Surrogate-model predictions

[surrogate HSE06] alpha-quartz GeO2 (space group P3121), S on the O site paired with a Cr interstitial (remark: shallow levels aren't counted): E_C − ε(0/-1) = 0.07 eV